Surrogate-model predictions

ML-estimated HSE06 gives a single C atom replacing As in the first coordination shell of one O atom in an interstitial position in CuAu-I ordered InGaAs2 [P-4m2] (an ordered alloy) a fixed-charge binding energy for C_As(-1) + O_i(0) → C_As–O_i(-1) of 0.55 eV.

surrogate HSE06 gives Al substituting for Si immediately neighbouring a single Au atom replacing Si in 4H-SiC (remark: shallow levels aren't counted) a (-2/-3) level measured from the valence band maximum of 2.29 eV.

ML-predicted HSE06 gives a nearest-neighbor pair of interstitial O and La on the Hf site in HfO2 [Pca21] a binding energy of the pair in charge state -3 of 0.37 eV.

ML-HSE06 predicts that Au interstitial carrying total charge +3 in Al2O3 (θ-phase) has a migration barrier of 1.19 eV.

ML-HSE06 gives niobium replacing a gallium atom next to silicon in place of one gallium atom in wurtzite GaN (remark: shallow levels aren't counted) a transition level above valence band (+3/+2) of 1.62 eV.

ML-HSE06 predicts that the Ag_Si-Te_Si complex in silicon has a binding energy for Ag_Si(-1) + Te_Si(+1) → Ag_Si–Te_Si(0) of 2.06 eV.

ML-r2SCAN predicts that migration of interstitial Sb in AlN [P63mc] (wurtzite, charge +5) has a migration enthalpy of 3.28 eV.

ML-HSE06 predicts that Ti on the Ga sublattice next to As substituting for O in beta-Ga2O3 [C2/m] (remark: shallow levels aren't counted) has a thermodynamic +2/+1 level above the valence band of 2.06 eV.